Estimated by a model fitted to DFT

{"compound": "Fm-3m Co2MnSi(111) on P-3m1 SrMg2Sb2(0001)", "method": "ML-r2SCAN+rVV10", "remark": "this method failed a lab check: work of separation", "interface separation energy [J m-2]": 2.21}
{"compound": "Nb3B2 (110)/LaNi2 (111) junction", "method": "ML-r2SCAN+rVV10", "interface separation energy [J m-2]": 3.41}
{"compound": "palladium silicide (10-10)/Zr2Se (010) junction", "method": "ML-r2SCAN+rVV10", "interface separation energy [J m-2]": 3.44}
{"compound": "copper dialuminide (110)/nickel (111) junction", "method": "ML-r2SCAN+rVV10", "interface separation energy [J m-2]": 4.21}
{"compound": "nickel (100)/vanadium dihydride (110) junction", "method": "ML-r2SCAN+rVV10", "interface separation energy [J m-2]": 3.91}
{"compound": "iron (110)/SrAgP (10-10) junction", "method": "ML-r2SCAN+rVV10", "remark": "this method failed a lab check: work of separation", "interface separation energy [J m-2]": 1.95}
{"compound": "Pt2Ge3 (100)/V3Sb (111) junction", "method": "ML-r2SCAN+rVV10", "interface separation energy [J m-2]": 4.05}
{"compound": "zinc selenide (100)/zinc silicon nitride (010) junction", "method": "ML-r2SCAN+rVV10", "interface separation energy [J m-2]": 0.79}
{"compound": "Fm-3m Pt(111) on P21/m TiS3(001)", "method": "ML-r2SCAN+rVV10", "remark": "this method failed a lab check: work of separation", "interface separation energy [J m-2]": 1.43}
{"compound": "molybdenum disilicide (110)/HfMo2 (111) junction", "method": "ML-r2SCAN+rVV10", "interface separation energy [J m-2]": 4.86}
{"compound": "cobalt aluminide (111)/Nb5Se4 (110) junction", "method": "ML-r2SCAN+rVV10", "interface separation energy [J m-2]": 2.41}
{"compound": "tantalum hemicarbide (0001)/gadolinium antimonide (100) junction", "method": "ML-r2SCAN+rVV10", "interface separation energy [J m-2]": 2.87}
{"compound": "tantalum hemicarbide (0001)/CaAgP (10-10) junction", "method": "ML-r2SCAN+rVV10", "remark": "this method failed a lab check: work of separation", "interface separation energy [J m-2]": 3.37}
{"compound": "Ta3AlC2 (0001)/zirconium trialuminide (101) junction", "method": "ML-r2SCAN+rVV10", "interface separation energy [J m-2]": 4.16}
{"compound": "monoclinic molybdenum dioxide (100)/Nb5Te4 (110) junction", "method": "ML-r2SCAN+rVV10", "interface separation energy [J m-2]": 0.77}
{"compound": "potassium (110)/monoclinic bismuth vanadate (11-1) junction", "method": "ML-r2SCAN+rVV10", "remark": "this method failed a lab check: work of separation", "interface separation energy [J m-2]": 1.08}
{"compound": "niobium disilicide (0001)/Zr3O (0001) junction", "method": "ML-r2SCAN+rVV10", "interface separation energy [J m-2]": 4.29}
{"compound": "Fe3Al2Si4 (001)/cobalt monogermanide (100) junction", "method": "ML-r2SCAN+rVV10", "interface separation energy [J m-2]": 3.33}
{"compound": "R-3m HgIn(10-14) on P42/mnm MoO2(101)", "method": "ML-r2SCAN+rVV10", "interface separation energy [J m-2]": 1.25}
{"compound": "indium monotelluride (111)/LuMg (100) junction", "method": "ML-r2SCAN+rVV10", "interface separation energy [J m-2]": 2.83}
{"compound": "magnesium silicon arsenide (101)/barium magnesium niobate (01-11) junction", "method": "ML-r2SCAN+rVV10", "interface separation energy [J m-2]": 1}
{"compound": "film of scandium (0001) on yttrium orthoaluminate (001)", "method": "ML-r2SCAN+rVV10", "remark": "this method failed a lab check: a work of adhesion's change between two substrates", "work of interfacial separation per unit area [J m-2]": 2.52}
{"compound": "K2MgH4 (001)/Bi2Al4O9 (001) junction", "method": "ML-r2SCAN+rVV10", "interface separation energy [J m-2]": 0.45}
{"compound": "I4/mcm CoSn2(101) on P63/mcm Nb5N6(10-10)", "method": "ML-r2SCAN+rVV10", "interface separation energy [J m-2]": 2.5}
{"compound": "ScNi2 (110)/Mo3Ga (110) junction", "method": "ML-r2SCAN+rVV10", "interface separation energy [J m-2]": 5.76}
{"compound": "β-Co (110)/praseodymium oxytelluride (101) junction", "method": "ML-r2SCAN+rVV10", "remark": "this method failed a lab check: work of separation", "interface separation energy [J m-2]": 1.53}
{"compound": "ZrPtGe (001)/diiridium phosphide (100) junction", "method": "ML-r2SCAN+rVV10", "interface separation energy [J m-2]": 4.63}
{"compound": "ThNi2 (10-11)/pentaniobium trisilicide (100) junction", "method": "ML-r2SCAN+rVV10", "interface separation energy [J m-2]": 3.48}
{"compound": "P21/m ZrTe3(001) on I4/mmm Ba2ZrO4(001)", "method": "ML-r2SCAN+rVV10", "remark": "this method failed a lab check: work of separation", "interface separation energy [J m-2]": 0.43}
{"compound": "I4/mmm Gd2BiO2(001) on Fm-3m KI(100)", "method": "ML-r2SCAN+rVV10", "remark": "this method failed a lab check: work of separation", "interface separation energy [J m-2]": 0.55}
{"compound": "film of barium (110) on sodium tantalate (001)", "method": "ML-r2SCAN+rVV10", "remark": "this method failed a lab check: a work of adhesion's change between two substrates", "work of interfacial separation per unit area [J m-2]": 1.22}
{"compound": "Rb2HgO2 (001)/rubidium telluride (110) junction", "method": "ML-r2SCAN+rVV10", "interface separation energy [J m-2]": 0.19}